Machine-learning estimates, not calculations

1. SiO2 [P3221], Fe migration by the interstitial mechanism, α-quartz, charge +3: ML-predicted r²SCAN migration barrier 0.24 eV
2. zinc-blende AlAs [F-43m], manganese–vacancy defect pair (Mn<sub>i</sub>–V<sub>Al</sub>): estimated HSE association energy for Fermi level at the conduction band minimum (positive means attraction) 1.61 eV
3. SnO [P4/nmm], K migration by the interstitial mechanism, tetragonal, charge +1: ML-r²SCAN migration barrier 0.57 eV
4. diamond cubic Si [Fd-3m], Al on Si's site next to interstitial Mn: surrogate HSE association energy for Al<sub>Si</sub><sup>-1</sup> + Mn<sub>i</sub><sup>+2</sup> → (Al<sub>Si</sub>–Mn<sub>i</sub>)<sup>+1</sup> (positive means attraction) 1.2 eV
5. tetragonal O<sub>3</sub>SrTi [I4/mcm], chlorine–vacancy defect pair (Cl<sub>i</sub>–V<sub>Sr</sub>): ML-predicted HSE (remark: shallow levels aren't counted) ε(0/−1) − E<sub>v</sub> 0.64 eV
6. C [Fd-3m], Cu on C's site next to Mg on C's site: ML-HSE association energy for Cu<sub>C</sub><sup>0</sup> + Mg<sub>C</sub><sup>+1</sup> → (Cu<sub>C</sub>–Mg<sub>C</sub>)<sup>+1</sup> (positive means attraction) 6.34 eV
7. cubic BN [F-43m], nickel–sulfur defect pair (Ni<sub>i</sub>–S<sub>N</sub>): ML-predicted HSE (remark: shallow levels aren't counted) ε(+1/0) − E<sub>v</sub> 4.25 eV
8. rutile (O<sub>2</sub>Ti), cobalt–silicon defect pair (Co<sub>i</sub>–Si<sub>Ti</sub>): surrogate HSE association energy for Si<sub>Ti</sub><sup>0</sup> + Co<sub>i</sub><sup>+2</sup> → (Si<sub>Ti</sub>–Co<sub>i</sub>)<sup>+2</sup> (positive means attraction) 0.33 eV
9. 2H-Se<sub>2</sub>W, defect pair of vanadium in an interstitial position and nickel in an interstitial position: surrogate HSE association energy for Ni<sub>i</sub><sup>0</sup> + vanadium<sub>i</sub><sup>0</sup> → (Ni<sub>i</sub>–vanadium<sub>i</sub>)<sup>0</sup> (positive means attraction) 0.32 eV
10. 4H-SiC [P63mc], S on C's site next to Y on Si's site: estimated HSE (remark: shallow levels aren't counted) ε(+2/+1) − E<sub>v</sub> 0.07 eV
11. hexagonal AlN [P6<sub>3</sub>mc], diffusion of the P<sub>N</sub>-V<sub>N</sub> complex, wurtzite, singly negative: estimated r²SCAN migration barrier 4.96 eV
12. monoclinic O<sub>2</sub>Zr [P2<sub>1</sub>/c], tantalum–sulfur defect pair (Ta<sub>Zr</sub>–S<sub>O</sub>): estimated HSE association energy for S<sub>O</sub><sup>+6</sup> + Ta<sub>Zr</sub><sup>+1</sup> → (S<sub>O</sub>–Ta<sub>Zr</sub>)<sup>+7</sup> (positive means attraction) -1 eV
13. monoclinic HfO2 [P21/c], B on Hf's site next to Ti on Hf's site: ML-estimated HSE association energy for B<sub>Hf</sub><sup>-1</sup> + Ti<sub>Hf</sub><sup>-1</sup> → (B<sub>Hf</sub>–Ti<sub>Hf</sub>)<sup>-2</sup> (positive means attraction) 0.1 eV
14. α-Al2O3 [R-3c], B on Al's site next to interstitial H: estimated HSE (remark: shallow levels aren't counted) E<sub>c</sub> − ε(−1/−3) 0.41 eV
15. cuprite Cu<sub>2</sub>O, scandium–cadmium defect pair (Sc<sub>Cu</sub>–Cd<sub>Cu</sub>): ML-HSE association energy for Cd<sub>Cu</sub><sup>+1</sup> + Sc<sub>Cu</sub><sup>+1</sup> → (Cd<sub>Cu</sub>–Sc<sub>Cu</sub>)<sup>+2</sup> (positive means attraction) -0.13 eV
16. wurtzite GaN [P6<sub>3</sub>mc], chromium–carbon defect pair (Cr<sub>i</sub>–C<sub>Ga</sub>): ML-HSE association energy for neutral defects (positive means attraction) 2.43 eV
17. zinc-blende SeZn [F-43m], zinc–calcium defect pair (Zn<sub>Se</sub>–Ca<sub>Zn</sub>): surrogate HSE association energy for Fermi level in the middle of the gap (positive means attraction) 0.33 eV
18. beta-N<sub>4</sub>Si<sub>3</sub>, selenium–magnesium defect pair (Se<sub>N</sub>–Mg<sub>Si</sub>): surrogate HSE association energy for Mg<sub>Si</sub><sup>-1</sup> + Se<sub>N</sub><sup>+1</sup> → (Mg<sub>Si</sub>–Se<sub>N</sub>)<sup>0</sup> (positive means attraction) 1.34 eV
19. rock-salt MgO, phosphorus–aluminum defect pair (P<sub>Mg</sub>–Al<sub>Mg</sub>): surrogate HSE (remark: shallow levels aren't counted) ε(+2/0) − E<sub>v</sub> 4.85 eV
20. orthorhombic N<sub>2</sub>OSi<sub>2</sub> [Cmc2<sub>1</sub>], interstitial ruthenium diffusion, orthorhombic, net charge 0: ML-predicted HSE migration barrier 0.83 eV
21. β-Ga2O3 [C2/m], Be on Ga's site next to interstitial Cl: surrogate HSE association energy for neutral defects (positive means attraction) 3.02 eV
22. zinc-blende SZn [F-43m], iron–manganese defect pair (Fe<sub>i</sub>–Mn<sub>Zn</sub>): ML-predicted HSE association energy for Mn<sub>Zn</sub><sup>0</sup> + Fe<sub>i</sub><sup>+1</sup> → (Mn<sub>Zn</sub>–Fe<sub>i</sub>)<sup>+1</sup> (positive means attraction) 0.52 eV
23. bixbyite In2O3 [Ia-3], interstitial F next to interstitial O: ML-predicted HSE association energy for F<sub>i</sub><sup>-1</sup> + O<sub>i</sub><sup>+1</sup> → (F<sub>i</sub>–O<sub>i</sub>)<sup>0</sup> (positive means attraction) 0.73 eV
24. HfSiO4 [I41/amd], In on Si's site next to Ti on Hf's site: ML-predicted HSE (remark: shallow levels aren't counted) ε(0/−1) − E<sub>v</sub> 0.85 eV
25. HfZrO4 [Pc], N on O's site next to Te on O's site, an ordered alloy: ML-estimated HSE association energy for neutral defects (positive means attraction) 0.67 eV
26. rutile SnO2 [P42/mnm], Ba on Sn's site next to Ca on Sn's site: ML-HSE (remark: shallow levels aren't counted) E<sub>c</sub> − ε(−3/−4) 0.24 eV
27. cubic CoSi<sub>2</sub> [Fm-3m], diffusion of the Ag<sub>Si</sub>-V<sub>Si</sub> complex, fluorite-type: ML-predicted r²SCAN migration barrier 1.85 eV
28. rutile GeO<sub>2</sub> [P4<sub>2</sub>/mnm], nitrogen–indium defect pair (N<sub>O</sub>–In<sub>Ge</sub>): estimated HSE association energy for In<sub>Ge</sub><sup>0</sup> + N<sub>O</sub><sup>+4</sup> → (In<sub>Ge</sub>–N<sub>O</sub>)<sup>+4</sup> (positive means attraction) 2.37 eV
29. zinc-blende CdTe [F-43m], As on Te's site next to C on Cd's site: surrogate HSE (remark: shallow levels aren't counted) ε(+1/−1) − E<sub>v</sub> 1.21 eV
30. diamond-cubic Ge, tantalum–tin defect pair (Ta<sub>Ge</sub>–Sn<sub>Ge</sub>): surrogate HSE association energy for neutral defects (positive means attraction) 0.06 eV
31. BAs [F-43m], Ba migration by the interstitial mechanism, zinc-blende, charge +2: surrogate r²SCAN migration barrier 2.37 eV
32. NiSi [Pnma], H migration by the interstitial mechanism, orthorhombic: ML-predicted r²SCAN migration barrier 0.57 eV